# Properties predicted by machine learning for known or invented materials (not first-principles results)

| Compound | Symmetry | Case | Method | Remark | Result |
|---|---|---|---|---|---|
| CdH3I3Se | Pm | - | ML-r²SCAN+rVV10 | - | effective mass of electrons 0.44 m_e |
| manganese palladium oxide MnPd3O8 | P-3m1 | (0001) facet | ML-BEEF-vdW, on RPBE's structures | - | H adsorption energy (BEEF-vdW) -0.94 eV |
| cesium lithium copper chloride CsLiCu2Cl4 | I222 | - | ML-r²SCAN+rVV10 | - | hole effective mass 1.88 m_e |
| beryllium tin fluoride BeSnF6 | R-3 | (3-1-21) facet | ML-r²SCAN | - | ionization potential (IP) 10.18 eV |
| H6N2NiO6V2 | Pnma | - | ML-r²SCAN+U | - | formation energy from the elements -1.33 eV per atom |
| amorphous 87.6SiO2·12.4Y2O3 | - | - | ML-r²SCAN+rVV10 | a learned potential made the glass | mass per unit volume 2.93 g/cm³ |
| scandium tantalate | Pbcn | neutral O vacancy defect (Vac_{O}), oxygen-rich environment | ML-r²SCAN | - | energy of formation 6.76 eV |
| Bi2SbSe5 | C2/m | - | ML-r²SCAN | - | elastic shear modulus 11.7 GPa |
| crystalline Os3Tc/amorphous ZrO2 interface | - | - | ML-r²SCAN | a learned potential made the glass; this method failed a lab check | eWF 4.48 eV |
| amorphous Si0.4La0.32Al0.28O1.504N0.131 | - | - | ML-r²SCAN | a learned potential made the glass | predicted bandgap with tail states 3.77 eV |
| amorphous Sn5Te53Se42 | - | - | ML-r²SCAN+rVV10 | a learned potential made the glass | E-modulus 17.4 GPa |
| amorphous Si8S92 | - | - | an ML model of a learned potential | - | density (d) 1.90 g/cm³ |
| distrontium silicide | Pnma | As dopant on a Si site (As_{Si}) | ML-DD-RSH-CAM | further charges may be stable | (+/0) defect level above the top of the valence band 0.81 eV |
| CuAlTe2(001)/cubic GaN(110) stack, fit 2 | - | - | ML-r²SCAN+rVV10 with HSE06 band edges | - | valence band offset ΔEv (positive if lower in GaN) 1.31 eV |
| Y3CoIn5 intermetallic | P-62m | - | ML-r²SCAN | - | plasma frequency 2.47 eV |
| CsKSr2Ga2Se6 | C2/m | - | ML-r²SCAN+rVV10 | - | hole effective mass 1.35 m_e |
| amorphous In74Zn17Ge6Sn3 oxide | - | - | ML-r²SCAN | a learned potential made the glass | static dielectric constant 15.4 |
| AuB2HoSi2 | Imm2 | - | ML-PBEsol | - | resistivity ρ at 300 K 25.1 μΩ cm |
| amorphous Ta18Sb15Se45Te22 | - | - | an ML model of a learned potential | - | density (d) 5.47 g/cm³ |
| HgCd2S3 | Cc | O on S's site | an ML model of the study of a defect (r²SCAN+rVV10, against HSE06's band edges) | further charges may be stable | defect formation energy (DFE) with EF at the center of the band gap, under defect-favoring growth conditions 0.92 eV |
| Cu2MnS2Se2Zn | C2 | - | ML-r²SCAN | - | predicted Eg 0.00 eV |
| largely disordered Zr3Rh/amorphous HfO2 interface | - | - | ML-r²SCAN | a learned potential made the glass | work of adhesion Wad for rigid separation 3.86 J/m2 |
| amorphous Si27Te60S13 | - | - | ML-r²SCAN+rVV10 | a learned potential made the glass | mass per unit volume 4.20 g/cm³ |
| BiMgO(PO4) | P21/c | - | ML-r²SCAN | - | static relative permittivity 12.6 |